# A fitted model's guesses for materials that may not exist (not simulated directly)

* PtSe8Sn3 [R-3m, rhombohedral]: ML-r²SCAN+rVV10 and r²SCAN polaron mass for holes 0.81 m_e
* Bi2ORb6 [R-3, rhombohedral]: ML-r²SCAN polaron mass for holes 6.2 m_e
* GeIrS3 [C2/m, monoclinic]: ML-r²SCAN+rVV10 and r²SCAN polaron mass for holes 1.10 m_e
* ErNaSe2 [R-3m, rhombohedral]: ML-r²SCAN polaron mass for holes 1.09 m_e
* Er2O2Te [I4/mmm, tetragonal]: ML-r²SCAN polaron mass for holes 0.91 m_e
* BaBe2P2 [P-3m1]: ML-r²SCAN+rVV10 and r²SCAN polaron mass for holes 0.46 m_e
* YAgSeO [P21]: ML-r²SCAN polaron mass for holes 1.19 m_e
* Na2Ga2Te3Se [C2/c]: ML-r²SCAN+rVV10 and r²SCAN polaron mass for holes 0.60 m_e
* BaGe2S5 [Fd-3m, cubic]: ML-r²SCAN+rVV10 and r²SCAN polaron mass for holes 2.53 m_e
* copper cadmium germanium selenide [I-42m, tetragonal]: ML-r²SCAN polaron mass for holes 0.47 m_e
* K3TaTe4 [R3c, rhombohedral]: ML-r²SCAN+rVV10 and r²SCAN polaron mass for holes 1.03 m_e
* Br2H6MgN2 [Pnma, orthorhombic]: ML-r²SCAN polaron mass for holes 4.5 m_e